# Output of a DFT surrogate (not calculations)

crystal & symmetry & case & functional & remark & result \\
\hline
Al2 Mn1 O6 Si1 & R3 & for T = 300 K & ML-r2SCAN+U & - & lattice thermal conductivity κ_pure of isotopically pure material 14.8 W/(m·K) \\
HgTiHf2N2 & P63/mmc & neutral N vacancy, N-rich & ML-r2SCAN & - & formation energy 4.27 eV \\
cesium yttrium diphosphate (CsYP₂O₇) & P2₁/c & - & ML-r2SCAN & without LO-TO splitting & ω_max(Γ) 1229 cm⁻¹ \\
Fm-3m KI(100) on I-42d CuGaS2(110) & - & - & ML-r2SCAN+rVV10 with HSE06 band edges & - & VBM of KI relative to CuGaS₂ -1.13 eV \\
O7 Pd1 Y4 & P1̄ & - & ML-r2SCAN & - & orientation-averaged linear expansion coefficient α(300 K) 8.0 ppm/K \\
PbO2 & P42/mnm & Pb vacancy, in the growth that favours it most & ML-r2SCAN with HSE06 band edges & further charges may be stable & ΔHf (EF = E_VBM + Eg/2) 4.47 eV \\
O13 W1 Zr5 & P1̄ & - & ML-HSE06 & - & static dielectric constant 24.1 \\
KSbO₃–YAlO₃ heterointerface, (001) orientation, at the in-plane lattice constant of LaAlO₃ & - & - & an ML model of a dielectric-dependent hybrid + spin-orbit coupling & this method failed a lab check & CBM of YAlO₃ relative to KSbO₃ 3.95 eV \\